ML-r2SCAN+D3 gives amorphous Ge36Si6Se58 (remark: a learned potential made the glass) an estimated bandgap without tail states of 1.70 eV.